Estimated by a model fitted to DFT

Within ML-r2SCAN+rVV10, cubic LiZn (100)/trigonal MgI$_{2}$ (0001) (remark: this method failed a lab check: work of separation) is found to have an ideal work of separation of 0.2 J m⁻².
Within ML-r2SCAN+rVV10, Im-3m Fe(111) on Fm-3m AcH2(111) is found to have an ideal work of separation of 2.8 J m⁻².
La (001) on B-terminated ScB$_{2}$ (11$\bar{2}$1) (aluminium diboride structure) was studied in ML-r2SCAN+rVV10 (remark: this method has passed no lab check, and failed one on pairs that react), where its ideal work of separation equals 3.4 J m⁻².
monoclinic MoO$_{2}$ (10$\bar{1}$)/hexagonal Ru (10$\bar{1}$1) was studied in ML-r2SCAN+rVV10, where its ideal work of separation equals 2.8 J m⁻².
Within ML-r2SCAN+rVV10, trigonal Sc$_{2}$C (0001)/cubic Fe (100) is found to have an ideal work of separation of 3.3 J m⁻².
delafossite PtCoO$_{2}$ (0001)/cubic Nb$_{3}$Sn (110) was studied in ML-r2SCAN+rVV10, where its ideal work of separation equals 6.9 J m⁻².
tetragonal FeNi (101)/rhombohedral MoS$_{2}$ (0001) was studied in ML-r2SCAN+rVV10 (remark: this method failed a lab check: work of separation), where its ideal work of separation equals 1.3 J m⁻².
fcc Pd (111)/hexagonal SrPd$_{5}$ (0001) was studied in ML-r2SCAN+rVV10, where its ideal work of separation equals 3.4 J m⁻².